Values estimated by a neural network (not calculations):

* a-SiTaON (27.4 at.% Si, 6.4 at.% Ta, 56.9 at.% O and 9.3 at.% N): ML-r²SCAN (remark: a learned potential made the glass) energy of formation per atom -2.59 eV per atom